ML-r2SCAN+rVV10 gives the B-ended rhenium diboride (0001)/hafnium(0001) interface (remark: this method failed a lab check) a work of separation W_sep of 5.16 J m-2.
ML-r2SCAN+rVV10 gives CuIrTe4 in P21/c a plasma frequency of 1.97 eV.